Note: every value here is a machine-learned estimate of the named method's result; none was calculated or measured. Some random noise has been added.

Checked the ML-estimated HSE06 binding energy (positive = bound) for neutral pair from neutral constituents for the complex formed by a Si-for-O substitution and the Cu interstitial (Si_O–Cu_i) in B4 zinc oxide and got 2.24 eV.
For the defect in diamond cubic Si made by adding an interstitial Nb atom to a monovacancy with two Bi substituted in its first shell (remark: all defects neutral), ML-estimated HSE06 gives the incremental interstitial binding energy as about 2.4 eV.
The segregation energy (final minus initial energy as the dopant leaves the semiconductor interior for the best interface site) for the Se_Si substitutional defect at an interface site in the amorphous Hf2La2O7/Si(100) stack (remark: an idealized interface; a learned potential made the glass), according to ML-estimated r²SCAN, is about -0.8 eV.
When YRh (relaxed from COD 2310893) on Si(111) with a single In atom replacing Si at the interface (remark: an idealized interface) is treated with ML-estimated r²SCAN, the segregation energy per atom (most stable interface position minus a position inside the semiconductor) is -1.7 eV.
The value we adopt for the ML-estimated r²SCAN segregation energy per dopant atom of the Cr (bcc)/SiGe(100) interface with the Au_i defect (remark: an idealized interface) is -2.03 eV.
Q: What is the ML-estimated r2SCAN+rVV10 relaxed work of separation for the Ag(111)/LaGaO3(010) (orthorhombic perovskite structure) interface with 7.7 atoms/nm² of F (remark: this method failed a lab check: a work of adhesion's change between two substrates)? A: 2.12 J/m2.
If you need the binding energy (positive if they attract) (between neutral defects) for Pt on B's site next to interstitial Sc in cubic BAs (F-43m), ML-estimated HSE06 gives 0.4 eV.
Checked the ML-estimated HSE06 binding energy (energy released on pairing) for neutral defects for interstitial O next to interstitial Ti in diamond cubic Si (Fd-3m) and got 0.9 eV.
For a system consisting of a defect pair of Au replacing Si and Be replacing Si in zincblende SiGe (alloy with ordered site occupancy), the ML-estimated HSE06 binding energy E_b for neutral defects (> 0 is attractive) is 0.8 eV.
The Eb (neutral pair from neutral constituents, energy released on pairing) that ML-estimated HSE06 assigns to the C-H pair (C_O–H_i) in ceria (CeO2) (Fm-3m, #225) is 3.0 eV.
Applied to the Pd–W complex (Pd_i–W_i) in germanium (Ge), ML-estimated HSE06 gives the pair binding energy for neutral defects (positive if bound) as 1.0 eV.
Q: What is the ML-estimated HSE06 Eb for neutral pair from neutral constituents (positive = bound) for the Si_P–B_In complex in InP? A: about 0.66 eV.
According to ML-estimated r²SCAN, the best-site segregation energy for the Ag interstitial at the interface between Tl and Ge(110) (remark: an idealized interface) equals -2.23 eV.
For the Na interstitial held at a dopant-vacancy complex of composition AlV in diamond cubic Si (Fd-3m), the ML-estimated HSE06 trapping energy (energy released when the neutral cluster binds one more neutral interstitial) is 1.6 eV.
For Zn on Si's site next to interstitial Ti in diamond cubic Si (Fd-3m), the ML-estimated HSE06 complex binding energy (neutral pair from neutral constituents, positive = bound) is 2.29 eV.
For a system consisting of an yttrium substitutional on zinc complexed with chromium in an interstitial position (Y_Zn–Cr_i) in cubic zinc monoselenide, the ML-estimated HSE06 association energy (neutral defects, positive if bound) is 0.8 eV.
Note on a C<sub>W</sub>-W<sub>i</sub> pair in 2H-WSe<sub>2</sub> (P6<sub>3</sub>/mmc, #194): binding energy (positive if they attract) (between neutral defects) with ML-estimated HSE06 is about 6.2 eV.
Note that the ML-estimated HSE06 E_b for neutral pair from neutral constituents (positive means attraction) for a boron–tin defect pair (B_i–Sn_Ge) in α-Ge is 0.24 eV.
